Approximate values: calculated results with some random noise added.

Q: What is the approximate r²SCAN Gibbs free energy of grain boundary segregation for the Pt(Se) alloy at 750 K? A: -0.82 eV.
The approximate r²SCAN prediction for the Gibbs free energy of grain boundary segregation of the Ag(Cd) alloy at 550 K is -0.38 eV.
The approximate r²SCAN Gibbs free energy of grain boundary segregation for Pb in W at 650 K is about -2.06 eV.
For a system consisting of O dissolved in Co (hcp) at 450 K, the approximate r²SCAN Gibbs free energy of grain boundary segregation is about -0.52 eV.
Turning to Sn in Pt at 700 K, the approximate r²SCAN Gibbs free energy of grain boundary segregation amounts to about -0.05 eV.
Based on approximate r²SCAN, the Gibbs free energy of grain boundary segregation for the Ag(Ga) alloy at 900 K is estimated at about -0.29 eV.
Based on approximate r²SCAN, the Gibbs free energy of grain boundary segregation for Al dissolved in Co (hcp) at 800 K is estimated at -0.23 eV.
The Gibbs free energy of grain boundary segregation that approximate r²SCAN assigns to the W(Ti) alloy at 800 K is about -0.21 eV.
Based on approximate r²SCAN, the Gibbs free energy of grain boundary segregation for the Rh(Pd) alloy at 450 K is estimated at about -0.47 eV.
With approximate r²SCAN, the Gibbs free energy of grain boundary segregation for the Al(F) alloy at 800 K is -0.91 eV.
Q: What is the approximate r²SCAN Gibbs free energy of grain boundary segregation for the Ag(Nb) alloy at 450 K? A: about 0.0 eV.
At the approximate r²SCAN level, the Gibbs free energy of grain boundary segregation for vanadium dissolved in Co (hcp) at 850 K is -0.30 eV.
Method: approximate r²SCAN; property: Gibbs free energy of grain boundary segregation; structure: the Rh(Te) alloy at 700 K; value: -1.0 eV.
In this work, the Gibbs free energy of grain boundary segregation for the Ir(Au) alloy at 800 K at the approximate r²SCAN level is about -0.77 eV.
If approximate r²SCAN is used for the Cu(Sn) alloy at 650 K, the resulting Gibbs free energy of grain boundary segregation is about -0.5 eV.
Note on F in hcp Co at 550 K: Gibbs free energy of grain boundary segregation with approximate r²SCAN is -0.65 eV.
